These calculated values have been blurred a little, so none is exact

crystal & symmetry & case & functional & remark & result \\
\hline
sapphire (alumina) & - & copper–magnesium complex (Cu$_{i}$–Mg$_{Al}$) & approximate HSE06 & the host may rearrange around Mg_Al–Cu_i(-2); Mg_Al–Cu_i can rearrange into a lower defect; the host may rearrange around Cu_i(-1) & pair binding energy (positive if bound) for Fermi energy at the conduction band edge 0.42 eV \\
cubic indium oxide & - & magnesium–aluminum complex (Mg$_{In}$–Al$_{In}$) & approximate HSE06 & - & pair binding energy (positive if bound) for Fermi energy at the conduction band edge -0.45 eV \\
hafnon (hafnium silicate) & - & hydrogen–vacancy complex (H$_{i}$–Va$_{Si}$) & approximate HSE06 & the host may rearrange around v_Si–H_i(0); v_Si(0) can rearrange into a lower defect; v_Si can rearrange into a lower defect & pair binding energy (positive if bound) for neutral pair from neutral constituents 6.41 eV \\
alpha-quartz SiO2 & P3221 & C on Si's site next to Mg on Si's site & approximate HSE06 & C_Si–Mg_Si can rearrange into a lower defect; the host may rearrange around Mg_Si(0) & pair binding energy (positive if bound) for neutral pair from neutral constituents 0.84 eV \\
wurtzite GaN & P63mc & As on N's site next to Ca on Ga's site & approximate HSE06 & As_N–Ca_Ga(+4) can rearrange into a lower defect; As_N–Ca_Ga(+4) may not be converged; As_N–Ca_Ga can rearrange into a lower defect; the host may rearrange around As_N–Ca_Ga(+4) & pair binding energy (positive if bound) for As$_{N}^{•}$ + Ca$_{Ga}^{•}$ + 2 h⁺ ⇌ (As$_{N}$-Ca$_{Ga}$)$^{••••}$ 1.49 eV \\
aluminum nitride (AlN) & - & lithium–lithium complex (Li$_{Al}$–Li$_{Al}$) & approximate HSE06 & Li_Al–Li_Al can rearrange into a lower defect & pair binding energy (positive if bound) for Li$_{Al}$′ + Li$_{Al}^{×}$ ⇌ (Li$_{Al}$-Li$_{Al}$)′ 0.62 eV \\
4H-silicon carbide & P6$_{3}$mc, no. 186 & oxygen–nitrogen complex (O$_{C}$–N$_{C}$) & approximate HSE06 & - & pair binding energy (positive if bound) for N$_{C}^{•}$ + O$_{C}^{•}$ ⇌ (N$_{C}$-O$_{C}$)$^{••}$ -0.54 eV \\
rhombohedral perovskite lanthanum aluminate & - & nitrogen–nitrogen complex (N$_{O}$–N$_{O}$) & approximate HSE06 & - & pair binding energy (positive if bound) for neutral pair from neutral constituents 1.13 eV \\
rutile (titanium dioxide) & - & niobium–gallium complex (Nb$_{Ti}$–Ga$_{Ti}$) & approximate HSE06 & sensitive to the host's soft mode & pair binding energy (positive if bound) for neutral pair from neutral constituents 2.56 eV \\
gallium antimonide (GaSb) & - & gallium–beryllium complex (Ga$_{Sb}$–Be$_{Ga}$) & approximate HSE06 & - & pair binding energy (positive if bound) for Be$_{Ga}$′ + Ga$_{Sb}$′′ ⇌ (Be$_{Ga}$-Ga$_{Sb}$)′′′ -0.8 eV \\
monoclinic HfO2 & P21/c & Sr on Hf's site next to W on Hf's site & approximate HSE06 & - & pair binding energy (positive if bound) for Sr$_{Hf}$′′ + W$_{Hf}^{••}$ ⇌ (Sr$_{Hf}$-W$_{Hf}$)$^{×}$ 0.95 eV \\
beta-silicon nitride & P6$_{3}$/m, no. 176 & germanium–carbon complex (Ge$_{Si}$–C$_{Si}$) & approximate HSE06 & - & pair binding energy (positive if bound) for C$_{Si}^{•}$ + Ge$_{Si}^{×}$ ⇌ (C$_{Si}$-Ge$_{Si}$)$^{•}$ 0.17 eV \\